Machine-learning estimates, not calculations

| compound | system | theory | hopping barrier for long-range diffusion [eV] |
|---|---|---|---|
| SiC | 0 state of Ti(i), 4H | ML-predicted r2SCAN | 2.93 |